Surrogate-model predictions

1. bulk 2H-WS2, nearest-neighbor pair of an extra, interstitial K atom and interstitial Cr: ML-predicted HSE06 binding energy (positive if they attract) (Cr_i(0) + K_i(+1) → Cr_i–K_i(+1)) 0.19 eV
2. C (Fd-3m), nearest-neighbour configuration of interstitial O and Sn occupying one C site: ML-HSE06 energy gain upon Sn_C(0) + O_i(0) → Sn_C–O_i(0) 0.55 eV
3. β-Ga2O3, substitutional Ti on the Ga sublattice next to a Ti atom occupying a Ga site: ML-HSE06 charge-neutral pair binding energy 0 eV
4. wurtzite GaN, F-on-N substitution immediately neighbouring Ti substituting for Ga: ML-predicted HSE06 complex binding energy with E_F at the conduction band's bottom 0.62 eV